ML estimates for real and hypothetical materials (not calculations):

Na5RhO4 in P3 by ML-r²SCAN → modulus of rigidity (G) 25.6 GPa